Estimates, from a fitted model

Columns: ML-estimated formation enthalpy [eV/atom]; ML-estimated thermal conductivity λ [W/mK]; ML-estimated bulk modulus [GPa]; ML-estimated highest optical phonon frequency [cm⁻¹]; ML-estimated Debye temperature [K]
Hg0.7RuPb0.3O3: -1.0 1.87 190 672 330
Rb2LiLuCl6: -2.4 0.90 24 301 200
Rb2GeBr6: -1.3 0.58 13 243 130
Fe1.023Sb0.5O0.5: -0.67 6.7 79 447 280
GdCu3: -0.17 25.9 80 206 240
YbTmS3: -2.3 1.80 76 319 260
I3Au: -0.06 0.71 13 183 100
TaSn3: -0.10 8.2 90 190 220
Ag3SbSe4: -0.15 0.435 39 231 150
ZrAgNO (C2/c, monoclinic): -1.7 3.90 150 700 350
Co2InSn: -0.07 18.1 130 234 310
BH2: 0.00 6.5 7.0 3086 310
C6P: 0.20 77 90 1571 730
Hg4SnSe6: -0.29 0.61 36 220 140
VBiO3: -2.0 2.31 140 639 370
Pt2MnSi: -0.63 16.2 200 298 250
Zn2SrSe3: -1.3 1.46 48 237 250
HoS0.04Te0.96: -1.7 10.0 67 189 180
NaCu2: 0.04 84 65 249 280
RbBi2Br7: -1.0 0.318 14 181 110
YGeC: -0.49 18.7 100 857 350
Ti4Sn: -0.30 3.88 110 274 350
WPd2: -0.06 45.2 250 220 360
B6Au: -0.01 37.4 200 1103 630
Sr(AlH4)2 (P-3m1, trigonal): -0.25 4.30 27 1804 450
SmIO: -3.0 2.85 38 464 200
Nd3Au2Se2Br11: -1.4 0.488 21 251 140
SmCBrO2: -2.3 2.12 48 1471 250
TbY2As2Sb: -1.5 3.76 73 215 300
SrLiN: -0.60 3.42 60 611 370
FORu: -1.4 10.0 180 649 420
La2As2O2: -2.5 2.65 90 432 310